* PbSn4Cl10 (R-3m): ML-hybrid DFT (HSE06) predicted band-gap energy 3.58 eV
* C14H14CdO8 (P-1), B-on-O substitution: ML-r²SCAN with HSE06 band edges (remark: further charges may be stable) (+/0) thermodynamic transition level above the valence band edge 1.49 eV
* In4RuZn(001) surface (Pmma): ML-RPBE carbon adsorption energy calculated with the RPBE functional 3.43 eV
* InLa3O6 (Cmc21): ML-DFT (r2SCAN) effective mass of electrons 0.58 m0
* LuPt3 (Pm-3m), (111) surface: ML-RPBE energy of adsorption of CO (GGA-RPBE) -1.72 eV
* NiMg2O3 (Immm): ML-PBEsol+U low-frequency dielectric constant 10.9
* K2Cr2UTe6 (C2/m): ML-hybrid DFT (HSE06) predicted band-gap energy 0.66 eV
* Na4MgWO6 (Cm): ML-hybrid DFT (HSE06) enthalpy of formation -2.09 eV per atom